Estimates, from a fitted model

# ML-estimated bandgap [eV]; ML-estimated Debye temperature [K]
BiOBr0.63I0.37, 1.9 159
LaEuZn3S6 [R-3c], 2.2 284
TiI₂O, 1.3 166
Rh₆Ga₃₂Se₂₁ [P31m], 1.4 250
Sr₁.₈₇Ca₀.₁₃HgWO₆, 3.2 304
Zn2NF, 3.3 374
CaZrO₁.₅₃S₁.₄₇ [Pnma], 3.0 426
Ho2HfO5, 5.3 398
InTl₀.₁₅Ag₁.₆Bi₅.₇₅Se₁₁, 0.64 161
Sr₃.₂Zr₃Ba₀.₈O₁₀, 5.1 515
Fe₀.₉₆Si₀.₀₄Te₂, 0.37 336
Mg₀.₉₂Cd₀.₀₈Se, 3.9 328
Li₀.₅Zn₀.₅Ge₁.₉Ga₀.₁N₃, 3.4 587
Zn0.2315Hg0.6945In0.066Te1.008, 0.37 150
Ag1.9Cu0.1SO3, 2.9 199
OsCeO₄, 0.76 383
Ca₀.₂Sr₀.₈TiO₃, 3.3 547
Fe₂Nb₃NaO₁₁, 2.1 481
Ba₂.₉₅Sr₀.₀₅Bi₂TeO₉, 2.3 304
Lu₂RbS₆, 2.3 248
In₁.₂Al₀.₈HgSe₄, 1.9 186
Ca4Dy2Nb4O17, 4.1 470
Ir₃RbSe₅, 1.0 174
Zn₃Cs₂S₄, 4.0 226
CsErSe₀.₄S₁.₆, 3.4 230
CaCeB₂O₆, 3.3 495
Hg₃SbAsTe₀.₇₅O₂.₂₅, 1.4 143
Mn2V3Se5O18, 2.3 361
CI₁.₆Br₂.₄, 2.8 118
Tm₂Nd₃La₁₁Se₁₈S₆, 1.6 239
Co₄As₂I₃, 1.4 173
Be₀.₉₇Hg₀.₀₃O, 6.8 972